orthorhombic Tm2Al2GeS8 (space group Cmc21, #36) was studied in ML-r2SCAN meta-GGA, where its mean acoustic wave velocity equals 2.77 km s⁻¹. orthorhombic Ti6MnRh5 (space group Immm, #71) was studied in ML-r2SCAN meta-GGA, where its mean acoustic wave velocity equals 3.05 km s⁻¹. Within ML-r2SCAN meta-GGA, Ga4Au5 (space group Cmmm) is found to have a mean acoustic wave velocity of 1.31 km s⁻¹. rhombohedral Tl6TeSe2O18 (space group R-3m, #166) was studied in ML-r2SCAN meta-GGA, where its mean acoustic wave velocity equals 2.18 km s⁻¹. Within ML-r2SCAN meta-GGA, tetragonal Na2N (space group P4/nmm, #129) is found to have a mean acoustic wave velocity of 2.86 km s⁻¹. hexagonal Y3PdAl3In2 (space group P-62m, #189) was studied in ML-r2SCAN meta-GGA, where its mean acoustic wave velocity equals 3.46 km s⁻¹. Ti3Mn8Ga (space group Imm2) was studied in ML-r2SCAN meta-GGA, where its mean acoustic wave velocity equals 3.84 km s⁻¹. Within ML-r2SCAN+rVV10, triclinic C10H14F2MnN2O2 (space group P-1, #2) is found to have a mean acoustic wave velocity of 2.40 km s⁻¹. Within ML-r2SCAN meta-GGA, cubic Sr2YAsO6 (space group Fm-3m, #225) is found to have a mean acoustic wave velocity of 4.40 km s⁻¹. Within ML-r2SCAN+rVV10, rhombohedral Ta3IrMoSe10 (space group R3m, #160) is found to have a mean acoustic wave velocity of 2.03 km s⁻¹. monoclinic Cu2P2Zn7 (space group C2/m, #12) was studied in ML-r2SCAN meta-GGA, where its mean acoustic wave velocity equals 2.64 km s⁻¹. Within ML-r2SCAN meta-GGA, tetragonal Mg10Si6F (space group I-42m, #121) is found to have a mean acoustic wave velocity of 4.41 km s⁻¹.